Output of a DFT surrogate for possibly hypothetical materials:

Crystal  Space group  Case  Functional  Remark  Result
cubic molybdenum (110)/hexagonal nickel antimonide (0001) interface, coincidence cell 4  -  -  ML-r2SCAN+rVV10  this method failed a lab check  work of separation 4.0 J/m²
SrAlIO6  P-31c  (0001) surface  ML-r²SCAN  -  ionization potential 4.4 eV
CuBe$_{2}$BS$_{4}$  Pmc2$_{1}$  -  ML-r²SCAN  -  electronic permittivity 6.1
(210)-oriented TeAs$_{2}$ surface  Pnma  -  ML-r²SCAN  -  adsorption energy of H by r2SCAN 0.3 eV
LaGa$_{x}$Sc$_{1-x}$O$_{3}$ (x = 0.75)/strontium stannate heterojunction, pseudomorphic on K$_{0.5}$Ag$_{0.5}$TaO$_{3}$(001)  -  -  an ML model of a dielectric-dependent hybrid + spin-orbit coupling  this method failed a lab check  electron barrier from the first layer into the second -2.6 eV
Sc4InAs3N8  P3121  -  ML-HSE  -  predicted band gap 1.3 eV
Ba$_{2}$HfZr$_{2}$Tl$_{4}$Te$_{4}$Se$_{8}$  I$\bar{4}$2m  -  ML-r2SCAN+rVV10  -  formation energy -1.2 eV per atom
(112)-oriented Sr$_{8}$Al surface  I4/mmm  -  ML-RPBE  -  adsorption energy of H by RPBE -0.6 eV
SrB2S4  P21/c  S vacancy  ML-HSE  further charges may be stable  transition level above valence band (0/-1) 2.6 eV
non-crystalline SnInZnO$_{x}$ (Sn:In:Zn = 38:37:25)  -  -  ML-r2SCAN+rVV10  a learned potential made the glass  formation energy -1.7 eV/atom
(100)-oriented PdNbO$_{4}$ surface  I4$_{1}$md  from the bulk band edges  ML-r2SCAN+U  -  ionization potential 6.7 eV
MgHgZn2S4  I-4  neutral Mg vacancy, Mg-rich  ML-r²SCAN  -  formation energy 5.6 eV
(201)-oriented CdAlF$_{5}$ surface  C222$_{1}$  -  ML-r²SCAN  -  surface energy 0.7 J/m²
amorphous Ti0.8Al0.2O1.9 on 4H-SiC  -  -  ML-r2SCAN with hybrid band edges  a learned potential made the glass; this method failed a lab check  electron barrier -0.3 eV
Sb2AsSe  Cm  -  ML-r²SCAN  -  formation energy 0.0 eV per atom
tetragonal HgCdTe$_{2}$ (100) [zincblende (110)]/cubic silicon (111) heterojunction  -  -  ML-r2SCAN+rVV10 with HSE06 band edges  -  valence offset (film less substrate) -0.3 eV
non-crystalline hafnium aluminum oxynitride (Hf$_{0.61}$Al$_{0.39}$O$_{0.722}$N$_{0.722}$)  -  -  ML-r2SCAN+rVV10  a learned potential made the glass  density 7.9 g/cm³
Fe4Co5Ge  C2/m  Ge and Co on each other's sites, charge: 0  ML-r²SCAN  -  energy to exchange two nearby atoms 0.7 eV
Ca3Ga5FeGe6  P1  -  ML-r²SCAN  -  formation energy -0.3 eV per atom
BaAl(PO4)2  P-3  -  ML-r²SCAN  -  predicted band gap 0.0 eV
LiY11Tl2Au4F48  P-4  -  ML-r²SCAN  -  mean electron effective mass 19 electron masses
(010)-oriented Ra$_{2}$La$_{2}$AlCu$_{2}$BO$_{10}$ surface  P2  from the bulk band edges  ML-HSE  -  ionization potential 5.8 eV
PdIn$_{6}$O$_{4}$(PO$_{4}$)$_{4}$  Fm$\bar{3}$m  -  ML-HSE  -  electronic permittivity 3.6
film of crystalline SiRu on a-Al$_{2}$O$_{3}$, with 4.5 interfacial O atoms per nm²  -  -  ML-r²SCAN  a learned potential made the glass; this method failed a lab check  effective work function 4.9 eV